| formula | theory | interfacial energy γ [J m-2] |
|---|---|---|
| YSn3 on GaAs(110) | ML-r²SCAN | 0.18 |
| NbRh contact on GaN(0001̄) | ML-r²SCAN | 0.65 |
| RuSb contact on ZnTe(001) | ML-r²SCAN | 0.83 |
| CuAl contact on InP(001) | ML-r²SCAN | 0.87 |
| HfNi₂Ga contact on InAlAs₂(001) | ML-r²SCAN | 0.55 |
| WN contact on GaP(001) | ML-r²SCAN | -0.89 |
| Cu on BP(110) | ML-r²SCAN | 1.88 |
| TaNi₃ contact on BeTe(001) | ML-r²SCAN | 1.42 |
| Y₃Si₅ contact on 3C-SiC(001) | ML-r²SCAN | 1.87 |
| GdSi contact on GaSb(110) | ML-r²SCAN | 0.00 |
| PdSi on O-terminated diamond(001) | ML-r²SCAN | -1.92 |
| Rh2Si on AlN(10-10) | ML-r²SCAN | 2.21 |
| TiPt₃ contact on InP(001) | ML-r²SCAN | 0.67 |
| HfMo₂ contact on O-terminated diamond(111) | ML-r²SCAN | -5.04 |
| CuZn contact on F-terminated diamond(111) | ML-r²SCAN | -4.54 |
| Pt₅Ga₃ contact on α-Ga₂O₃(0001) | ML-r²SCAN | 1.15 |